ML-r²SCAN predicts that the dilute limit of Au doping in ω-Hf has an enthalpy of dissolution of the solute from its elemental form of -0.45 eV.

ML-r²SCAN predicts that a dilute Ti solute in Sn (Fd-3m) has an enthalpy of dissolution of the solute from its elemental form of 1.63 eV.